# Estimates from a network trained on simulations

ML-r2SCAN+rVV10 with HSE06 band edges run on monolayer MoS₂/In(101) (remark: this method failed a lab check) finished: Φ_Bn = 0.24 eV
ML-HSEsol run on PbAsP [Pna2₁] finished: estimated VBM–CBM gap = 0.58 eV
ML-r2SCAN+rVV10 run on La4AsSe3 [Pccm] finished: modulus of elasticity in shear = 38.5 GPa
ML-DFT-HSE06 run on Os₆Ho₅Yb₂Se₂ [P4₂/mcm] (remark: 4f levels left out) finished: estimated VBM–CBM gap = 0.00 eV
ML-DFT-r2SCAN run on Sc3AlO6 [P-1], Al and Sc on each other's sites, charge: 0 finished: swap energy ΔE_swap for two nearby atoms = 0.55 eV
ML-RPBE run on Sr₂SbAs₂ [P4/mbm], (310) slab finished: N adsorption energy (RPBE) = 0.80 eV
ML-r2SCAN with hybrid band edges run on interface between amorphous GeZnO₃ and GaP (remark: a learned potential made the glass; this method failed a lab check) finished: conduction band offset ΔE_c (positive if lower in GaP) = -0.20 eV
ML-DFT-r2SCAN run on Ru₂V₂Hf [I4/mmm], (112) slab finished: surface formation energy = 2.67 J/m²
ML-r2SCAN+rVV10 run on Fe(110)/OsO₂(110) (rutile structure) interface (remark: this method failed a lab check) finished: interfacial work of separation = 3.38 J/m²
ML-r2SCAN+rVV10 with HSE06 band edges run on Cmcm ScGe(001) on P63/mmc MoS2(0001) (remark: this method failed a lab check) finished: Φ_Bn = 0.33 eV
ML-DFT-r2SCAN run on LuSi on ZnSe(001) finished: interfacial energy σ = -0.82 J/m²
ML-r2SCAN+rVV10 run on Al₂Pa₂Mg₂Ca₄Se₁₁ [P2₁/m] finished: hole mass = 4.0 m₀
ML-r2SCAN+rVV10 run on amorphous (ZnO)₀.₆₆₇(SiO₂)₀.₂₄(In₂O₃)₀.₀₆(Al₂O₃)₀.₀₃₃ (remark: a learned potential made the glass) finished: Young's modulus of elasticity = 90 GPa
ML-r2SCAN+rVV10 with HSE06 band edges run on CdP₂(010) grown on ZrOS(110) finished: valence band offset ΔE_v (positive if lower in ZrOS) = 1.76 eV
ML-r2SCAN+rVV10 run on CaGeSe₂ [I4₁/amd], (211) slab finished: IP = 4.53 eV
an ML model of a learned potential run on amorphous Si₀.₇₉Ti₀.₁₁Sr₀.₁O₀.₉₇N₀.₆₂ finished: mass density (ρ) = 2.94 g cm⁻³
ML-DFT-r2SCAN run on Zn₁₂Cd₃BaS₁₆ [I4̄3m], (211) slab finished: surface formation energy = 0.64 J/m²
an ML model of the study of adsorption in HSE06 (starting from r2SCAN's structures) run on Zn₂Ga₉La₃ [Immm], (001) slab finished: energy of adsorption of H₂O from the Heyd–Scuseria–Ernzerhof (HSE06) functional = -0.60 eV
ML-DFT-r2SCAN run on Cr₂Ti₂N [R3̄m] finished: enthalpy of formation = -0.65 eV per atom
ML-r2SCAN+U and PBEsol+U run on CrPbSbO₆ [P4₂nm] finished: optical dielectric constant = 6.17
ML-DFT-r2SCAN run on Mn₃Sc₂Si [C2], (001) slab finished: vacuum work function = 3.40 eV
ML-DFT-r2SCAN run on Cr₂ScKO₈ [P1] finished: hole mass = 7.6 m₀
ML-DFT-r2SCAN run on Ge₅HfO₁₂ [P1̄] finished: modulus of elasticity in shear = 135 GPa
ML-r2SCAN+rVV10 run on CdAuAs [Pmn21] finished: incompressibility = 72 GPa